formula  space group  system  theory  remark  result
Ag2GeSSe2  Cmc21, no. 36  (100) surface, from the bulk band edges  ML-r²SCAN+rVV10  -  ionization potential (IP) 5.47 eV
Cd3SSe2  Cc, no. 9  lithium substitutional on cadmium  ML-HSE06 hybrid DFT  further charges may be stable  (+1/0) donor level above the valence band 0.01 eV
CdTe(001)/ScPd interface  -  -  ML-r²SCAN with HSE06 band edges  this method failed a lab check  E_c − E_F at the interface 0.21 eV
Hf3O (hafnium oxide)  I-4, no. 82  (100) surface  ML-r2SCAN meta-GGA  -  electron work function 3.38 eV